Estimated by a model fitted to DFT

| compound | functional | remark | result |
|---|---|---|---|
| cubic ZrN(100) on a cubic MgAg(100) substrate | estimated r2SCAN+rVV10 | - | work of separation (WoS) 2.28 J/m² |
| cubic FeCo(110) on a tetragonal CaHI(001) substrate | estimated r2SCAN+rVV10 | this method failed a lab check: work of separation | work of separation (WoS) 0.39 J/m² |
| hexagonal Ru7B3(10-10) on a monoclinic HgCdO2(11-1) substrate | estimated r2SCAN+rVV10 | this method failed a lab check: work of separation | work of separation (WoS) 1.88 J/m² |
| monoclinic Nb6C5(110) on a hexagonal CdSe(10-10) substrate | estimated r2SCAN+rVV10 | this method failed a lab check: work of separation | work of separation (WoS) 1.69 J/m² |
| monoclinic ZnSiO3(110) on an orthorhombic Sr3GeO(010) substrate | estimated r2SCAN+rVV10 | - | work of separation (WoS) 1.16 J/m² |
| orthorhombic CaTi2O4(021) on a fcc Cu(111) substrate | estimated r2SCAN+rVV10 | - | work of separation (WoS) 2.63 J/m² |
| tetragonal Ta2Si(101) on a tetragonal WSi2(110) substrate | estimated r2SCAN+rVV10 | - | work of separation (WoS) 4.13 J/m² |
| orthorhombic Pd3Te2(010) on an orthorhombic SrNbO3(010) substrate | estimated r2SCAN+rVV10 | - | work of separation (WoS) 1.7 J/m² |
| fcc Ag(110) on a rhombohedral PdCoO2(01-12) substrate | estimated r2SCAN+rVV10 | - | work of separation (WoS) 1.56 J/m² |
| P21/m TiS3(001) on P42/mnm MnO2(110) | estimated r2SCAN+rVV10 | - | work of separation (WoS) 0.46 J/m² |
| monoclinic Sr2Ru3O10(10-1) on a hexagonal MoN(10-10) substrate | estimated r2SCAN+rVV10 | - | work of separation (WoS) 3.66 J/m² |
| fcc Au(111) on a cubic BaSe(100) substrate | estimated r2SCAN+rVV10 | this method failed a lab check: work of separation | work of separation (WoS) 0.82 J/m² |
| β-Mo2N(001) on a hexagonal SrCuAs(10-10) substrate | estimated r2SCAN+rVV10 | this method failed a lab check: work of separation | work of separation (WoS) 1.69 J/m² |
| cubic YPd3(111) on a hexagonal CuS(0001) substrate | estimated r2SCAN+rVV10 | - | work of separation (WoS) 2.13 J/m² |
| chalcopyrite MgGeP2(001) on a cubic NaBr(100) substrate | estimated r2SCAN+rVV10 | - | work of separation (WoS) 0.4 J/m² |
| orthorhombic V6Si5(110) on a tetragonal Ba4As2O(110) substrate | estimated r2SCAN+rVV10 | this method failed a lab check: work of separation | work of separation (WoS) 1.22 J/m² |
| P42/mnm V8N(100) on P4/mmm TiAl(001) | estimated r2SCAN+rVV10 | - | work of separation (WoS) 4.93 J/m² |
| cubic Ir(110) on a cubic NaCl(110) substrate | estimated r2SCAN+rVV10 | this method failed a lab check: work of separation | work of separation (WoS) 0.94 J/m² |
| hexagonal Hf(0001) on a rhombohedral Sr3P2O8(0001) substrate | estimated r2SCAN+rVV10 | this method failed a lab check: work of separation | work of separation (WoS) 0.94 J/m² |
| Pd(111) on NaF(110) (rock salt structure) | estimated r2SCAN+rVV10 | this method failed a lab check: a work of adhesion's change between two substrates | interfacial cleavage energy 0.63 J/m² |
| orthorhombic W2C(010) on a cubic SrF2(111) substrate | estimated r2SCAN+rVV10 | this method failed a lab check: work of separation | work of separation (WoS) 1.08 J/m² |
| tetragonal Hf3Ge(110) on a D03 LaMg3(110) substrate | estimated r2SCAN+rVV10 | - | work of separation (WoS) 2.62 J/m² |
| cubic RhSi(111) on a hexagonal WSe2(0001) substrate | estimated r2SCAN+rVV10 | this method failed a lab check: work of separation | work of separation (WoS) 1.1 J/m² |
| cubic Nb3Al2C(100) on a cubic TiC(100) substrate | estimated r2SCAN+rVV10 | - | work of separation (WoS) 3.38 J/m² |
| orthorhombic PtSi(100) on a cubic InAs(100) substrate | estimated r2SCAN+rVV10 | this method failed a lab check: work of separation | work of separation (WoS) 1.7 J/m² |
| body-centered tetragonal In(001) on an orthorhombic Y4C5(110) substrate | estimated r2SCAN+rVV10 | - | work of separation (WoS) 1.44 J/m² |
| P63/mmc MoTe2(0001) on R-3m Ca2Pt3O8(0001) | estimated r2SCAN+rVV10 | - | work of separation (WoS) 0.42 J/m² |
| cubic YB12(110) on a CsCl-type NdCd(110) substrate | estimated r2SCAN+rVV10 | - | work of separation (WoS) 3.24 J/m² |
| trigonal ZrSe2(0001) on a cubic ScPdSb(100) substrate | estimated r2SCAN+rVV10 | - | work of separation (WoS) 0.85 J/m² |
| Pm-3m FeNi3(100) on P4/mmm CuAu(001) | estimated r2SCAN+rVV10 | - | work of separation (WoS) 4 J/m² |
| ZrSi2-type HfGe2(010) on a hexagonal NbB2(11-20) substrate | estimated r2SCAN+rVV10 | - | work of separation (WoS) 3.21 J/m² |
| Al(111) on a TiSi2(001) (C54 type) substrate | estimated r2SCAN+rVV10 | this method has passed no lab check, and failed one on pairs that react | interfacial cleavage energy 2.4 J/m² |